According to ML-r2SCAN+rVV10, amorphous P19Te64Se17 (remark: a learned potential made the glass) has a Young's modulus of elasticity of 18.6 GPa.

According to ML-r²SCAN, a-Zr0.54Ti0.46 (remark: a learned potential made the glass; the modulus is about 15% above a fully relaxed glass's) has a Young's modulus of elasticity of 69 GPa.

According to ML-r2SCAN+rVV10, amorphous Si48N37Al15 oxynitride with 21% N (remark: a learned potential made the glass) has a Young's modulus of elasticity of 113 GPa.

According to ML-r2SCAN+rVV10, non-crystalline Y0.42Se0.58 (remark: a learned potential made the glass) has a Young's modulus of elasticity of 54 GPa.

At the ML-r2SCAN+rVV10 level, amorphous Ga46Ge22Si32 (remark: a learned potential made the glass) shows a Young's modulus of elasticity of 92 GPa.

At the ML-r2SCAN+rVV10 level, amorphous Si94Mg6 oxynitride with 41% N (remark: a learned potential made the glass) shows a Young's modulus of elasticity of 142 GPa.

According to ML-r2SCAN+rVV10, non-crystalline W0.57Zr0.28Si0.08Al0.07O2.535 (remark: a learned potential made the glass) has a Young's modulus of elasticity of 50.1 GPa.

According to ML-r2SCAN+rVV10, non-crystalline Fe0.11As0.18Sb0.2Se0.51 (remark: a learned potential made the glass) has a Young's modulus of elasticity of 21.5 GPa.

At the ML-r2SCAN+rVV10 level, a-La0.49Ti0.39Ga0.08W0.04O1.75 (remark: a learned potential made the glass) shows a Young's modulus of elasticity of 90 GPa.

At the ML-r2SCAN+rVV10 level, amorphous Si32Ge44Se24 (remark: a learned potential made the glass) shows a Young's modulus of elasticity of 68 GPa.

According to ML-r2SCAN+rVV10, non-crystalline aluminum silicon oxynitride (Si/(Al+Si) = 0.49, N/(N+O) = 0.19) (remark: a learned potential made the glass) has a Young's modulus of elasticity of 133 GPa.

At the ML-r²SCAN level, a-Ni0.72Nb0.13Ta0.07Si0.08 (remark: a learned potential made the glass; the modulus is about 15% above a fully relaxed glass's) shows a Young's modulus of elasticity of 141 GPa.

According to ML-r2SCAN+rVV10, non-crystalline Al0.98H0.02 (2.255 g/cm3) (remark: a learned potential made the glass) has a Young's modulus of elasticity of 94 GPa.

At the ML-r2SCAN+rVV10 level, non-crystalline Ba0.54Al0.27Zr0.19O1.325 (remark: a learned potential made the glass) shows a Young's modulus of elasticity of 58 GPa.

According to ML-r2SCAN+rVV10, a-GeAlTiOx (Ge:Al:Ti = 69:26:5) (remark: a learned potential made the glass) has a Young's modulus of elasticity of 63 GPa.

According to ML-r2SCAN+rVV10, amorphous Si61Hf21Ge18 oxide (remark: a learned potential made the glass) has a Young's modulus of elasticity of 67 GPa.

At the ML-r2SCAN+rVV10 level, non-crystalline Ge–Se–S (30 at.% Ge, 40 at.% Se and 30 at.% S) (remark: a learned potential made the glass) shows a Young's modulus of elasticity of 14.0 GPa.

According to ML-r2SCAN+rVV10, non-crystalline Al0.74Nb0.26O1.76 (remark: a learned potential made the glass) has a Young's modulus of elasticity of 137 GPa.

According to ML-r2SCAN+rVV10, amorphous Fe75B25 oxide (remark: a learned potential made the glass) has a Young's modulus of elasticity of 84 GPa.

According to ML-r2SCAN+rVV10, non-crystalline aluminum lanthanum yttrium hafnium oxynitride (La/(Al+La+Y+Hf) = 0.25, Y/(Al+La+Y+Hf) = 0.13, Hf/(Al+La+Y+Hf) = 0.08, N/(N+O) = 0.58) (remark: a learned potential made the glass) has a Young's modulus of elasticity of 125 GPa.

At the ML-r2SCAN+rVV10 level, amorphous B90Si10 oxynitride with 43% N (remark: a learned potential made the glass) shows a Young's modulus of elasticity of 77 GPa.

At the ML-r2SCAN+rVV10 level, non-crystalline Ta0.7Zr0.18Ge0.12O2.35 (remark: a learned potential made the glass) shows a Young's modulus of elasticity of 94 GPa.

At the ML-r²SCAN level, non-crystalline Nb0.13Si0.82P0.05 (remark: a learned potential made the glass; the modulus is about 15% above a fully relaxed glass's) shows a Young's modulus of elasticity of 111 GPa.

According to ML-r2SCAN+rVV10, non-crystalline B-N-H-Si (20 at.% N, 18 at.% H and 14 at.% Si, balance B, 2.562 g/cm3) (remark: a learned potential made the glass) has a Young's modulus of elasticity of 262 GPa.